Learned estimates of DFT results for real and hypothetical materials (not first-principles results):

When Sr3NiTeO6 (R-3c) is calculated with ML-r2SCAN+U shifted to the HSE06 gap, the threshold energy for direct absorption of 1 per micrometer is 3.53 eV.
We ran ML-r2SCAN shifted to the HSE06 gap on La7GdO12 (I212121) and found that its threshold energy for direct absorption of 1 per micrometer is 5.26 eV.
We ran ML-r2SCAN+rVV10 shifted to the HSE06 gap on Rb2PuBr4F2 (P-1) and found that its threshold energy for direct absorption of 1 per micrometer is 2.57 eV.
When C13H8Ca2N4O (P-3m1) is calculated with ML-r2SCAN+rVV10 shifted to the HSE06 gap, the threshold energy for direct absorption of 1 per micrometer is 4.27 eV.
We ran ML-r2SCAN+rVV10 shifted to the HSE06 gap on Rb3LuSiSe3O2 (C2/c) and found that its threshold energy for direct absorption of 1 per micrometer is 4.00 eV.
When Rb2(SH)(SeH) (Pmc21) is calculated with ML-r2SCAN shifted to the HSE06 gap, the threshold energy for direct absorption of 1 per micrometer is 4.06 eV.
We ran ML-r2SCAN shifted to the HSE06 gap on CsScHf3Zr8N16 (P-3m1) and found that its threshold energy for direct absorption of 1 per micrometer is 2.74 eV.
When TaMn2Cr2Hg2TeO14 (P-1) is calculated with ML-r2SCAN+U shifted to the HSE06 gap, the threshold energy for direct absorption of 1 per micrometer is 2.44 eV.
When Tl2U3O8(IO3)4 (P-1) is calculated with ML-r2SCAN shifted to the HSE06 gap, the threshold energy for direct absorption of 1 per micrometer is 3.79 eV.
We ran ML-r2SCAN+rVV10 shifted to the HSE06 gap on AgC10N3H9Cl2 (C2) and found that its threshold energy for direct absorption of 1 per micrometer is 2.24 eV.
When Rb3K(CO3)2 (P-3m1) is calculated with ML-r2SCAN shifted to the HSE06 gap, the threshold energy for direct absorption of 1 per micrometer is 6.75 eV.
We ran ML-r2SCAN shifted to the HSE06 gap on Gd2W2O7 (Fd-3m) and found that its threshold energy for direct absorption of 1 per micrometer is 1.45 eV.
We ran ML-r2SCAN+U+rVV10 shifted to the HSE06 gap on Mg2Cd2CoBr10 (P212121) and found that its threshold energy for direct absorption of 1 per micrometer is 3.96 eV.
When LaCuIrO6 (C2) is calculated with ML-r2SCAN shifted to the HSE06 gap, the threshold energy for direct absorption of 1 per micrometer is 1.55 eV.
We ran ML-r2SCAN+rVV10 shifted to the HSE06 gap on K2SbPuTe4 (P2/m) and found that its threshold energy for direct absorption of 1 per micrometer is 1.98 eV.
When BaNp2S6 (C2/m) is calculated with ML-r2SCAN+rVV10 shifted to the HSE06 gap, the threshold energy for direct absorption of 1 per micrometer is 1.84 eV.
We ran ML-r2SCAN shifted to the HSE06 gap on K2Rb3Ag10F15 (Cmc21) and found that its threshold energy for direct absorption of 1 per micrometer is 2.98 eV.
When SrSn3Se4 (Pm) is calculated with ML-r2SCAN+rVV10 shifted to the HSE06 gap, the threshold energy for direct absorption of 1 per micrometer is 0.96 eV.
We ran ML-r2SCAN shifted to the HSE06 gap on MgAlIO6 (P-31c) and found that its threshold energy for direct absorption of 1 per micrometer is 4.99 eV.
When Cs2Sn3Pb2S9 (Pc) is calculated with ML-r2SCAN+rVV10 shifted to the HSE06 gap, the threshold energy for direct absorption of 1 per micrometer is 3.03 eV.
When CuHgAlTe3 (C2221) is calculated with ML-r2SCAN+rVV10 shifted to the HSE06 gap, the threshold energy for direct absorption of 1 per micrometer is 1.32 eV.
We ran ML-r2SCAN shifted to the HSE06 gap + spin-orbit coupling on SbAsOSeS (P21) and found that its threshold energy for direct absorption of 1 per micrometer is 2.39 eV.
We ran ML-r2SCAN+U shifted to the HSE06 gap on Ca6V2Zn2FeCo2O17 (R-3c) and found that its threshold energy for direct absorption of 1 per micrometer is 2.63 eV.
When RaPtTeO6 (P312) is calculated with ML-r2SCAN shifted to the HSE06 gap, the threshold energy for direct absorption of 1 per micrometer is 4.06 eV.
We ran ML-r2SCAN+rVV10 shifted to the HSE06 gap on K3Na2I5 (Immm) and found that its threshold energy for direct absorption of 1 per micrometer is 4.83 eV.
When Bi2ScAlO6 (C2/m) is calculated with ML-r2SCAN shifted to the HSE06 gap, the threshold energy for direct absorption of 1 per micrometer is 3.75 eV.
We ran ML-r2SCAN shifted to the HSE06 gap on Mg2Pt3O8 (C2/m) and found that its threshold energy for direct absorption of 1 per micrometer is 3.39 eV.
We ran ML-r2SCAN+rVV10 shifted to the HSE06 gap on CsPbInCl6 (P312) and found that its threshold energy for direct absorption of 1 per micrometer is 4.88 eV.
We ran ML-r2SCAN+U shifted to the HSE06 gap on SrCa3Al2Co2O10 (P-1) and found that its threshold energy for direct absorption of 1 per micrometer is 2.76 eV.
When (IO)(SO3Cl) (P21/c) is calculated with ML-r2SCAN+rVV10 shifted to the HSE06 gap, the threshold energy for direct absorption of 1 per micrometer is 3.77 eV.
When CdSnO2 (P63/mmc) is calculated with ML-r2SCAN shifted to the HSE06 gap, the threshold energy for direct absorption of 1 per micrometer is 2.21 eV.
We ran ML-r2SCAN shifted to the HSE06 gap on LaHfNbO6 (P-31m) and found that its threshold energy for direct absorption of 1 per micrometer is 5.51 eV.